Estimates for ideal, clean interfaces

Formula; Functional; Remark; Work of separation W_sep [J m-2]
Mg(0001)–TaSi2(0001) interface; surrogate r²SCAN+rVV10; this method has passed no lab check, and failed one on pairs that react; 2.2
orthorhombic antiperovskite Ba3GeO(010) on top of t-ZrO2(100); surrogate r²SCAN+rVV10; -; 1.4